Estimates from a network trained on simulations.

## WSe (space group P63/mmc), (11-21) surface
ML-r2SCAN+rVV10 results
γ_surf: 0.2 J/m^2

## Sr4Sb2S (space group Cmce, orthorhombic)
ML-r2SCAN+rVV10 results
E_form: -1.5 eV per atom

## SrSn0.75Ti0.25O3/LaAl0.25Sc0.75O3 on NdGaO3(001)
an ML model of a dielectric-dependent hybrid + SOC results
remark: this method failed a lab check
valence band discontinuity ΔEv (positive if higher in SrSn0.75Ti0.25O3): -0.6 eV

## Ag2Li7As3 (space group Cc, monoclinic)
ML-r2SCAN+rVV10 results
rigidity modulus: 32 GPa

## InCa11Sb9(0 1 0) surface (space group Iba2, orthorhombic)
ML-r2SCAN+rVV10 results
γ_surf: 0.8 J/m^2

## BaSrLaZrAlO10 (space group R3)
ML-hybrid DFT (HSE06) results
estimated bandgap: 4.9 eV

## PdMo5Zn4Ba2 (space group Cmcm, orthorhombic)
ML-DFT (r2SCAN) results
estimated bandgap: 0.0 eV

## LaNi2SnGe (space group P4/nmm)
ML-DFT (r2SCAN) results
bulk modulus K: 112 GPa

## Sn7TiO16 (space group C2, monoclinic)
ML-DFT (r2SCAN) results
estimated bandgap: 2.2 eV

## PdZn/ZrO2 interface
ML-DFT (r2SCAN) results
remark: a learned potential made the glass
unrelaxed work of adhesion: 1.0 J/m^2

## Ge5Te6Se9 (space group Pna21)
ML-r2SCAN and r2SCAN+rVV10 results
static relative permittivity: 13

## Ga2NiLa(1 1 2) surface (space group C2/m, monoclinic)
an ML model of the study of adsorption in HSE06 (starting from r2SCAN's structures) results
HSE06 adsorption energy of S: -2.2 eV

## AsTeO4Br(2 3 2) surface (space group P-1, triclinic)
ML-DFT (r2SCAN) results
γ_surf: 0.2 J/m^2

## NbAcO4 (space group C2/c, monoclinic)
ML-r2SCAN0 results
clamped-ion dielectric permittivity ε(∞): 3.7

## Pt(111) on CaO(110)
ML-r2SCAN+rVV10 with HSE06 band edges results
ΦBn: 2.8 eV

## BaGe2NbN5 (space group R3m, rhombohedral), temperature: 300
ML-DFT (r2SCAN) results
average LTC at 300 K excluding isotope scattering, from r2SCAN Boltzmann transport calculations: 6 W/mK

## Fe3Si on GaN(10-10)
ML-DFT (r2SCAN) results
interface energy E_int: 2.6 J/m^2

## K2OHBr (space group P321, trigonal)
ML-DFT (r2SCAN) results
remark: without LO-TO splitting
maximum zone-center phonon frequency (no LO-TO splitting): 3352 1/cm

## Cu4Hf3Ge2 (space group P-62m, hexagonal), Cu and Ge on each other's sites, charge: 0
ML-DFT (r2SCAN) results
formation energy of a pair of neighbouring anti-site defects: 1.1 eV

## FeTi7Ca5Mg3O24 (space group Cm, monoclinic)
ML-hybrid DFT (HSE06) results
estimated bandgap: 2.3 eV

## InAgNa2F6 (space group Fm-3m, cubic)
ML-r2SCAN+rVV10 results
effective mass of electrons: 0.5 m_0

## MgPd2In (space group Fm-3m), (110) surface
ML-DFT (r2SCAN) results
E_vac − EF: 4.3 eV

## ZnTiO3 (space group R-3), Co on Ti's site
ML-DD-RSH-CAM results
remark: further charges may be stable
(+1/0) defect level above the top of the valence band: 1.1 eV

## BaPtCuZn (space group R3m)
ML-DFT (r2SCAN) results
estimated bandgap: 0.0 eV

## Ni6Fe (space group R-3, rhombohedral)
ML-DFT (r2SCAN) results
plasma frequency: 6.3 eV

## Mg5B6 (space group Cmmm, orthorhombic)
ML-DFT (r2SCAN) results
αV/3 at 300 K: 12 ppm/°C

## amorphous As86Ti14 oxide
ML-DFT (r2SCAN) results
remark: a learned potential made the glass
estimated band gap including tail states: 3.1 eV

## Ta0.58Si0.34B0.08O2.25 glass
ML-r2SCAN+rVV10 results
remark: a learned potential made the glass
E_form: -3.0 eV per atom

## MgAg3(1 1 1) surface (space group Pmmn, orthorhombic)
ML-DFT (r2SCAN) results
γ_surf: 1.0 J/m^2

## Cd4MgCs2S6 (space group Cm, monoclinic)
ML-DFT (r2SCAN) results
rigidity modulus: 13 GPa

## NiTi3As2N (space group Pnma, orthorhombic)
ML-DFT (r2SCAN) results
remark: without LO-TO splitting
maximum zone-center phonon frequency (no LO-TO splitting): 589 1/cm

## Sr2SiO4 (space group P21/c, monoclinic), nitrogen dopant on an oxygen site
ML-hybrid DFT (HSE06) results
remark: further charges may be stable
(+1/0) defect level above the top of the valence band: 1.9 eV